Machine-learning estimates, not calculations

Compound & Case & Theory & Remark & +7/+5 level relative to the VBM [eV] \\
\hline
monoclinic HfO2 & one Na atom in an interstitial position as a nearest neighbour of Te substituting for O & ML-estimated HSE06 & shallow levels aren't counted & 0.69 \\